Crystal & Theory & Remark & E_c − E_F at the interface [eV] \\
\hline
cubic CuBr(100) covered by hexagonal Mg(0001) & ML-r2SCAN+rVV10 with HSE06 band edges & this method failed a lab check & 1.07 \\
hexagonal GaN(0001)B covered by cubic TbHg(100), fit 4 & ML-r2SCAN+rVV10 with HSE06 band edges & this method failed a lab check; 4f levels left out & 0.66 \\
Pm-3m Ni3Si(100) on F-43m InAs(110) & ML-r2SCAN+rVV10 with HSE06 band edges & this method failed a lab check & -0.46 \\
orthorhombic BaPdS2(010) covered by tetragonal Ti5Se4(110) & ML-r2SCAN+rVV10 with HSE06 band edges & this method failed a lab check & 0.16 \\
Pmmn RuB2(110) on I41/amd BaCu2O2(112) & ML-r2SCAN+rVV10 with HSE06 band edges & this method failed a lab check & 1.16 \\
cubic TiCoSb(110) covered by cubic NbO(100) & ML-r2SCAN+rVV10 with HSE06 band edges & this method failed a lab check & 0.66 \\
hexagonal GaN(10-10) covered by cubic MgPd(110) & ML-r2SCAN+rVV10 with HSE06 band edges & this method failed a lab check & 1.40 \\
cubic LiI(100) covered by cubic LaRh2(111), fit 2 & ML-r2SCAN+rVV10 with HSE06 band edges & this method failed a lab check & 1.86 \\
tetragonal HfO2(001) covered by CrB-type NiB(010) & ML-r2SCAN+rVV10 with HSE06 band edges & this method failed a lab check & 2.05 \\
tetragonal CuGaS2(110) covered by tetragonal PdHg(101) & ML-r2SCAN+rVV10 with HSE06 band edges & this method failed a lab check & 1.21 \\
hexagonal InGaO3(10-12) covered by cubic La(111) & ML-r2SCAN+rVV10 with HSE06 band edges & this method failed a lab check & -0.51 \\
Cmcm LaRh(010) on P63/mmc Na3As(0001) & ML-r2SCAN+rVV10 with HSE06 band edges & this method failed a lab check & -0.44 \\